Estimates for ideal, clean interfaces

Crystal, Theory, Remark, Result
6H SiC(0001)B/trigonal CaO₂H₂(0001) interface, estimated r2SCAN+rVV10, -, work of separation per unit area 1.1 J/m²
cubic Pd₃Sn(100)/tetragonal MoSi₂(001) interface, estimated r2SCAN+rVV10, -, work of separation per unit area 4.3 J/m²
Fd-3m TiW(111) [bcc (111)] on I41/a SrWO4(112), estimated r2SCAN+rVV10, this method failed a lab check: work of separation, work of separation per unit area 1.9 J/m²
cubic MgAg(111)/β-Mg₂V₂O₇(001) interface, estimated r2SCAN+rVV10, this method failed a lab check: work of separation, work of separation per unit area 1.1 J/m²
SiC(111)A (F4̄3m)/monoclinic V₂O₅(001) interface, estimated r2SCAN+rVV10, -, work of separation per unit area 2.1 J/m²
cubic HfRu(100)/cubic SiC₂N₄(100) interface, estimated r2SCAN+rVV10, this method failed a lab check: work of separation, work of separation per unit area 2.6 J/m²
post-perovskite CaPtO₃(110)/rhombohedral Ga₂O₃(011̄2) interface, estimated r2SCAN+rVV10, -, work of separation per unit area 1.4 J/m²
Y(0001)/TiSi₂(001) (C49 structure), estimated r2SCAN+rVV10, "this method has passed no lab check, and failed one on pairs that react", interface separation energy 3 J/m²
Pm-3m NdZn(111) on P63/mmc Ta3AlC2(0001), estimated r2SCAN+rVV10, -, work of separation per unit area 3.6 J/m²
rhombohedral Pt₃Te₄(0001)/Ruddlesden-Popper Ba₂ZrS₄(110) interface, estimated r2SCAN+rVV10, this method failed a lab check: work of separation, work of separation per unit area 0.3 J/m²
hexagonal SrAg₅(0001)/hexagonal LaGa₂(0001) interface, estimated r2SCAN+rVV10, -, work of separation per unit area 2 J/m²
pyrochlore Bi₂Ru₂O₇(111)/rhombohedral SrSn₂As₂(0001) interface, estimated r2SCAN+rVV10, -, work of separation per unit area 1 J/m²
cubic Ni₃Ge(111)/orthorhombic AlTaO₄(010) interface, estimated r2SCAN+rVV10, this method failed a lab check: work of separation, work of separation per unit area 1.3 J/m²
Fm-3m Al(110) on P63/m Ti3Se4(10-10), estimated r2SCAN+rVV10, -, work of separation per unit area 1.3 J/m²
orthorhombic Nb₅B₆(010)/orthorhombic BaPdS₂(110) interface, estimated r2SCAN+rVV10, this method failed a lab check: work of separation, work of separation per unit area 2.4 J/m²
P42/mnm Ti2N(111) on I41md NbP(001), estimated r2SCAN+rVV10, -, work of separation per unit area 3.9 J/m²